Neural-network predictions for materials that may not exist (not calculations):

β-AlIn0.5Ga0.5O3/β-Al1.5In0.25Ga0.25O3 on β-Al0.5In0.5GaO3(010); an ML model of a dielectric-dependent hybrid + spin-orbit coupling (remark: this method failed a lab check); E_c(second layer) - E_c(first layer) 0.8 eV
β-Al1.25In0.25Ga0.5O3–β-Al1.5In0.25Ga0.25O3 heterointerface, strained to β-Ga2O3 (001); an ML model of a dielectric-dependent hybrid + spin-orbit coupling (remark: this method failed a lab check); E_c(second layer) - E_c(first layer) 0.2 eV
Ba0.5Sr0.5Ti0.5Ge0.5O3/LaAl0.5Sc0.5O3 on BaTiO3(001); an ML model of a dielectric-dependent hybrid + spin-orbit coupling (remark: this method failed a lab check); E_c(second layer) - E_c(first layer) 1.8 eV
KSbO3/PbHf0.5Sn0.5O3 on LaGaO3(001); an ML model of a dielectric-dependent hybrid + spin-orbit coupling (remark: this method failed a lab check); E_c(second layer) - E_c(first layer) 2.9 eV